Estimated by a model fitted to DFT

With ML-DFT-r2SCAN, we obtain for vanadium migration by the interstitial mechanism in HfO2 (space group P21/c) (monoclinic, charge 0) a migration barrier of 2.68 eV.
Calculations on the I_Si-C_Si associate in 4H-silicon carbide with ML-DFT-HSE06 yield an E_bind ((C_Si–I_Si)^0 formed from C_Si^0 + I_Si^0, energy released on pairing) of 0.72 eV.